Estimates for ideal, clean interfaces

formula; method; remark; interfacial work of separation [J/m^2]
F-43m HfPdSn(100) on Pm-3m KHgF3(110); surrogate r2SCAN+rVV10; -; 2.4
film of P2₁/m molybdenum ditelluride (001) on Fm3̄m erbium antimonide (100); surrogate r2SCAN+rVV10; -; 0.5
film of Fm3̄m palladium(110) on Fdd2 palladium tetrafluoride (110); surrogate r2SCAN+rVV10; this method failed a lab check: work of separation; 2.1
I-42d ZnSiAs2(101) on Pm-3m BaSnO3(110); surrogate r2SCAN+rVV10; -; 0.9
film of Pm3̄n trimolybdenum silicide (111) on P6₃/mmc yttrium fluorosulfide (0001); surrogate r2SCAN+rVV10; this method failed a lab check: work of separation; 1.5
R-3m RbLuSe2(11-20) on Imm2 SrSi6N8(010); surrogate r2SCAN+rVV10; -; 0.8
film of P6₃/mcm Sc₅Si₃(101̄0) on Fm3̄m Co₂MnGe(110); surrogate r2SCAN+rVV10; -; 3.6
iridium(111) on a C49-structured hafnium disilicide (101) substrate; surrogate r2SCAN+rVV10; this method has passed no lab check, and failed one on pairs that react; 4.2
P63/mmc Co(10-10) on R3m NiS(11-20); surrogate r2SCAN+rVV10; -; 2.8
film of P6₃/mmc Ti₂GaN(0001) on Pm3̄m SrTl(111); surrogate r2SCAN+rVV10; -; 2.6
film of Pm3̄m NdZn(110) on Pca2₁ PtGeSe(010); surrogate r2SCAN+rVV10; this method failed a lab check: work of separation; 2
Cmcm YGe(001) on Pna21 MgGeN2(100); surrogate r2SCAN+rVV10; this method failed a lab check: work of separation; 2.4